Surrogate-model predictions

surrogate r2SCAN+rVV10 predicts that P-6m2 WC(11-20) on R3m BaTiO3(11-20) (remark: this method failed a lab check: work of separation) has an ideal work of separation of 1.58 J/m2.

surrogate r2SCAN+rVV10 gives a film of orthorhombic SrSi6N8(100) on M-LiTa3O8(010) an ideal work of separation of 2.5 J/m2.

surrogate r2SCAN+rVV10 gives a film of fcc Co(100) on orthorhombic Cs2P3(100) (remark: this method failed a lab check: work of separation) an ideal work of separation of 1.22 J/m2.

surrogate r2SCAN+rVV10 gives a film of columbite CaNb2O6(010) on antifluorite Na2Te(110) an ideal work of separation of 0.75 J/m2.

surrogate r2SCAN+rVV10 gives a film of tetragonal MoSi2(001) on rhombohedral HgIn(10-14) an ideal work of separation of 1.49 J/m2.

surrogate r2SCAN+rVV10 predicts that a film of fcc Ac(111) on cubic Ir(111) has an ideal work of separation of 4.02 J/m2.

surrogate r2SCAN+rVV10 predicts that P-3m1 Rb2PtC2(10-10) on P42/nmc HfO2(100) has an ideal work of separation of 0.54 J/m2.

surrogate r2SCAN+rVV10 gives a film of cubic GaAs(111)A on cubic Ge(111) an ideal work of separation of 1.5 J/m2.

surrogate r2SCAN+rVV10 gives P63/mmc AlTi4N3(0001) on P63/mmc GaS(0001) (remark: this method failed a lab check: work of separation) an ideal work of separation of 1.89 J/m2.

surrogate r2SCAN+rVV10 predicts that a film of 413 MAX phase AlTi4N3(0001) on cubic KCl(100) (remark: this method failed a lab check: work of separation) has an ideal work of separation of 0.45 J/m2.

surrogate r2SCAN+rVV10 gives a film of orthorhombic FeAl3Si2(001) on pyrite-type PdAs2(100) an ideal work of separation of 2.43 J/m2.

surrogate r2SCAN+rVV10 predicts that F-43m TiPtGe(110) on Pca21 ZrO2(110) has an ideal work of separation of 2.18 J/m2.

surrogate r2SCAN+rVV10 predicts that a film of cubic KMgF3(100) on brownmillerite Ba2In2O5(100) has an ideal work of separation of 0.93 J/m2.

surrogate r2SCAN+rVV10 predicts that the Ti(0001)/ruthenium diboride-type RuB2(110) interface (remark: this method has passed no lab check, and failed one on pairs that react) has an ideal work of separation of 5.25 J/m2.

surrogate r2SCAN+rVV10 predicts that a film of trigonal SiO2(10-11) on monoclinic ZnWO4(010) has an ideal work of separation of 1.79 J/m2.

surrogate r2SCAN+rVV10 predicts that a film of kesterite Cu2ZnSnS4(001) on orthorhombic ZnGeN2(010) has an ideal work of separation of 1.41 J/m2.

surrogate r2SCAN+rVV10 predicts that a film of cubic GaSb(100) on tetragonal Sr2TiO4(001) has an ideal work of separation of 0.75 J/m2.

surrogate r2SCAN+rVV10 gives a film of tetragonal CuAl2(101) on rhombohedral Sb(0001) an ideal work of separation of 0.84 J/m2.

surrogate r2SCAN+rVV10 gives a film of orthorhombic Sn2S3(001) on hexagonal BN(0001) an ideal work of separation of 0.24 J/m2.

surrogate r2SCAN+rVV10 gives a film of tetragonal TiAl(101) on cubic LaPd3(100) an ideal work of separation of 3.95 J/m2.

surrogate r2SCAN+rVV10 gives a film of cubic RuAl(110) on tetragonal ZrH2(101) an ideal work of separation of 3.37 J/m2.

surrogate r2SCAN+rVV10 gives a film of chalcopyrite MgGeP2(100) on cubic Rb3AuO(100) an ideal work of separation of 1.5 J/m2.

surrogate r2SCAN+rVV10 predicts that a film of tetragonal Pd4S(001) on rhombohedral KLaO2(10-14) (remark: this method failed a lab check: work of separation) has an ideal work of separation of 1.6 J/m2.

surrogate r2SCAN+rVV10 gives P21212 Pd7Se4(010) on Fm-3m YSb(100) an ideal work of separation of 1.82 J/m2.